compound; symmetry; system; method; remark; result
CdGa₄Sb₄Te; R3m; point defect V_Te; ML-r²SCAN+rVV10 with HSE06 band edges; further charges may be stable; transition level above valence band (0/-1) 0.52 eV
Si₀.₅₅B₀.₁₇Al₀.₁₆Zr₀.₁₂O₁.₈₃ glass; -; -; ML-r²SCAN with HSE06's shift; "a learned potential made the glass; this method failed a lab check"; predicted Tauc gap 5.98 eV
2L-CrOI; -; -; ML-r²SCAN+rVV10; this method failed a lab check; work of separation 0.265 J/m²
LiNb2Ga4Ag; Cm; -; ML-HSE; -; predicted band gap 0.00 eV
HfNb₂Ta; F4̄3m; -; ML-r²SCAN; -; bulk modulus 157 GPa
TiBaAl; Cmcm; (100) surface; ML-r²SCAN; -; surface energy 0.49 J/m2
Ca(BrO₃)₂·H₂O; P2₁/c; -; ML-r²SCAN; -; hole mass 8.1 m_e
Bi(0001) on NbN(110) (rock salt structure); -; -; ML-r²SCAN+rVV10; this method failed a lab check; work of separation 1.28 J/m²